Predictions of a model fitted to DFT for known or invented materials.

- Er2HfPtSeS6 (P-1), neutral S vacancy, S-rich: ML-r2SCAN+rVV10 formation energy 2.2 eV